Task: estimate the ML-r2SCAN with HSE06 band edges result for CaAu5 on 6H-SiC(0001) (remark: this method failed a lab check).
Answer: φ<sub>Bn</sub> 1.31 eV

Task: estimate the ML-r2SCAN with HSE06 band edges result for Si (110) covered by Nb<sub>3</sub>Pt (remark: this method failed a lab check).
Answer: φ<sub>Bn</sub> 0.45 eV

Task: estimate the ML-r2SCAN with HSE06 band edges result for diamond (001) covered by ScAg (remark: this method failed a lab check).
Answer: φ<sub>Bn</sub> 4.19 eV

Task: estimate the ML-r2SCAN with HSE06 band edges result for AlAs (110) covered by ScIn<sub>3</sub> (remark: this method failed a lab check).
Answer: φ<sub>Bn</sub> 0.73 eV

Q: What does ML-r2SCAN with HSE06 band edges give for diamond (111) covered by Hf<sub>3</sub>Si<sub>2</sub> (remark: this method failed a lab check)?
A: The φ<sub>Bn</sub> is 4.10 eV.

Q: What does ML-r2SCAN with HSE06 band edges give for ZnO (000-1) covered by PtSn<sub>2</sub> (remark: this method failed a lab check)?
A: The φ<sub>Bn</sub> is 0.44 eV.

Q: What does ML-r2SCAN with HSE06 band edges give for Er3Si5 on AlGaN2(0001) (remark: this method failed a lab check; 4f levels left out)?
A: The φ<sub>Bn</sub> is 1.46 eV.

Q: What does ML-r2SCAN with HSE06 band edges give for GaSb (001) covered by Pd<sub>2</sub>As (remark: this method failed a lab check)?
A: The φ<sub>Bn</sub> is 0.42 eV.

Q: What does ML-r2SCAN with HSE06 band edges give for 6H-SiC (0001) covered by YZn<sub>3</sub> (remark: this method failed a lab check)?
A: The φ<sub>Bn</sub> is 1.00 eV.

Q: What does ML-r2SCAN with HSE06 band edges give for Ga<sub>2</sub>AsP (001) covered by TaPd<sub>2</sub> (remark: this method failed a lab check)?
A: The φ<sub>Bn</sub> is 1.05 eV.

Task: estimate the ML-r2SCAN with HSE06 band edges result for AlN (0001) covered by Mo<sub>2</sub>C (remark: this method failed a lab check).
Answer: φ<sub>Bn</sub> 2.35 eV

Q: What does ML-r2SCAN with HSE06 band edges give for Ru on β-Ga2O3(100) (remark: this method failed a lab check)?
A: The φ<sub>Bn</sub> is 0.57 eV.